Estimates from a network trained on simulations for real and hypothetical materials:

According to ML-GGA-PBEsol, MoO₆Te (space group Fm3̄m, no. 225) has a predicted Eg (direct) of 1.34 eV.
At the ML-HSE level, TlSrTeBr (space group Amm2) shows a predicted Eg (direct) of 2.24 eV.
At the ML-r2SCAN+rVV10 level, Mo₂Te₆W (space group P3m1, no. 156) shows a predicted Eg (direct) of 1.02 eV.
At the ML-r2SCAN+U+rVV10 level, MgInTiCl6 (space group Cc) shows a predicted Eg (direct) of 1.53 eV.